Estimated by a model fitted to DFT

Q: What does surrogate HSE06 give for substitutional Ba on the Hf sublattice next to a V_O vacancy in polar orthorhombic HfO2 (remark: shallow levels aren't counted)?
A: The thermodynamic charge transition level (+2/0) from the valence band is 1 eV.